Machine-learning estimates, not calculations

According to ML-predicted r²SCAN+rVV10, P63/mmc Ti2AlC(0001) on C2/c GdNbO4(110) (remark: this method failed a lab check: work of separation) has a work of separation of 2.29 J/m².